Surrogate-model predictions

crystal  theory  remark  result
Ni(111) on Sr-ended SrVO3(001) (cubic perovskite structure)  estimated r²SCAN+rVV10  this method has passed no lab check, and failed one on pairs that react  interfacial cleavage energy 1.31 J m-2
Ba2ZnN2(110) with an YNiSb(110) overlayer  estimated r²SCAN+rVV10  -  work of separation (WoS) 1.3 J m-2
Lu2Si2O7(010) with a Mo2N(101) overlayer  estimated r²SCAN+rVV10  this method failed a lab check: work of separation  work of separation (WoS) 1.93 J m-2
As2Se3(010) with a Cu2SnTe3(010) overlayer  estimated r²SCAN+rVV10  this method failed a lab check: work of separation  work of separation (WoS) 0.37 J m-2
Cmcm TaB(010) on Im-3m Ta(100)  estimated r²SCAN+rVV10  -  work of separation (WoS) 7.16 J m-2
YB12(110) with a Ni3Se2(01-12) overlayer  estimated r²SCAN+rVV10  -  work of separation (WoS) 1.79 J m-2
PrScO3(001) with a Th(110) overlayer  estimated r²SCAN+rVV10  this method failed a lab check: work of separation  work of separation (WoS) 1.73 J m-2
PrScO3(100) with a NbC(100) overlayer  estimated r²SCAN+rVV10  this method failed a lab check: work of separation  work of separation (WoS) 1.56 J m-2
F-43m GaSb(110) on C2/m BaBiO3(010)  estimated r²SCAN+rVV10  -  work of separation (WoS) 1.32 J m-2
SrMg2As2(0001) with a TiB(101) overlayer  estimated r²SCAN+rVV10  this method failed a lab check: work of separation  work of separation (WoS) 2.05 J m-2
Au(111) on top of Al-terminated V2AlC(0001)  estimated r²SCAN+rVV10  this method has passed no lab check, and failed one on pairs that react  interfacial cleavage energy 3.01 J m-2
AlN(10-10) with a Pd(111) overlayer  estimated r²SCAN+rVV10  this method failed a lab check: work of separation  work of separation (WoS) 2.58 J m-2
ZrB12(100) with a NiSb(10-10) overlayer  estimated r²SCAN+rVV10  -  work of separation (WoS) 1.64 J m-2
AuSn(0001) with a Ti2O(01-11) overlayer  estimated r²SCAN+rVV10  -  work of separation (WoS) 2.66 J m-2
CrSb(0001) with a Nb5Te4(110) overlayer  estimated r²SCAN+rVV10  -  work of separation (WoS) 1.14 J m-2
Cmcm La3TaO7(110) on P-3m1 La2O3(0001)  estimated r²SCAN+rVV10  -  work of separation (WoS) 1.04 J m-2